ML-r²SCAN predicts that YPd3/BP (110) has an interfacial energy of 1.26 J/m².

ML-r²SCAN predicts that a (211) slab of cubic Cu4GaPd6Ag4Si16 (space group F-43m) has an E_surf of 0.98 J/m².

ML-r2SCAN+rVV10 predicts that a (001) slab of monoclinic C4H14MnCu4N2 (space group P21/c) (from the bulk band edges) has an ionization potential (IP) of 3.72 eV.

ML-r2SCAN+rVV10 gives a-Si-B-Al-O-N (cation ratio Si:B:Al = 72:20:8, N/(N+O) = 0.48) (remark: a learned potential made the glass) a ΔE_form of -1.91 eV/atom.

ML-r2SCAN+rVV10 gives V (110) on N-ended Ta2N (0001) (ε-Fe2N structure) (remark: this method failed a lab check) an interfacial work of separation of 5.45 J/m².

ML-r2SCAN+rVV10 predicts that cubic Mg2Si (110) on top of grossite CaAl4O7 (001) (remark: this method failed a lab check) has an interfacial work of separation of 1.57 J/m².

ML-r2SCAN with HSE06's shift gives amorphous Si69Ti31 oxynitride with 50% N (remark: a learned potential made the glass; this method failed a lab check) a predicted band gap energy by the Tauc method of 3.42 eV.

ML-r²SCAN gives tetragonal La5IrS4 (space group I4/mmm) a predicted bandgap energy of 0.00 eV.